Crystal, Symmetry, System, Method, Result
rhombohedral Hf6Zr3Ti6AlBi5, R-3, -, ML-r2SCAN meta-GGA, minimum unscreened plasma energy over polarizations 1.6 eV
tetragonal La2YMgFe4, I4mm, -, ML-r2SCAN meta-GGA, magnitude of the spin polarisation of the Fermi-level density of states 1 %
tetragonal CaSbTe2F, P4/nmm, -, ML-r²SCAN+rVV10, cohesive energy per atom with spin-orbit coupling (SOC) 3.8 eV per atom
tetragonal Sr2AuCu3In4, P-4m2, -, ML-r2SCAN meta-GGA, mean imaginary dielectric constant ε₂ due to interband transitions at wavelengths of 800 to 2500 nm 34
Y3Ag2Ni4, C2/m, -, ML-r2SCAN meta-GGA, "relative change in magnetic moment per unit volumetric strain, (dM/M)/(dV/V) 3.3"
monoclinic Si2Cr2O7, C2/c, -, ML-r2SCAN meta-GGA, α_e 2.7
monoclinic Ti3Mg2Rh, P2/m, -, ML-r2SCAN meta-GGA, reflectance at 633 nm 59 %
tetragonal Zr2Pt2Zn, P4/mbm, -, ML-r2SCAN meta-GGA, wavelength of the reflectance dip 510 nm
orthorhombic Mg3Pd4Ga4, Immm, -, ML-r2SCAN meta-GGA, formation energy per atom including spin-orbit coupling -0.5 eV per atom
monoclinic Ca5Co2Ti2O12, C2, -, ML-HSE06 hybrid DFT, electronic polarisability 33 Å³ per formula unit
scheelite-type HfGeO4 (001) with a La (001) overlayer, -, -, ML-r²SCAN+rVV10, equilibrium interfacial distance d_0 1.5 Å
orthorhombic Y3Hf4ScC7, Pnma, "neutral scandium-site vacancy (VSc), at the Sc-rich extreme", ML-r2SCAN meta-GGA, formation energy of the unrelaxed defect 8 eV